| compound | symmetry | system | method | result |
|---|---|---|---|---|
| VRh | Cmcm | (132) surface | ML-RPBE | S adsorption energy (RPBE) -2.48 eV |
| Al5Au2(1 1 0) | No. 63 | - | ML-r2SCAN | ΔE_ads(NH2) at the r²SCAN level -1.08 eV |
| YMnC2(0001) | No. 166 | - | ML-r2SCAN | ΔE_ads(CO) at the r²SCAN level -2.22 eV |
| Mg5Ir2Pd | Immm | (001) surface | ML-RPBE | ΔE_OOH* (RPBE) 2.31 eV |
| Fe12HgSi8Te3 | P4mm | (110) surface | ML-RPBE | H adsorption energy (RPBE) -0.36 eV |
| Cu2YSb2(1 1 0) | No. 63 | - | ML-r2SCAN | ΔE_ads(H2O) at the r²SCAN level -0.90 eV |
| Mg2InAs4Pd7(0 1 0) | No. 19 | - | ML-r2SCAN | E_ads(H) from r2SCAN -0.27 eV |
| Sc2Rh4Sn5(0 0 1) | No. 139 | - | an ML model of the study of adsorption in HSE06+D4 (starting from r2SCAN's structures) | ΔE_ads of S (HSE06-D4) -0.89 eV |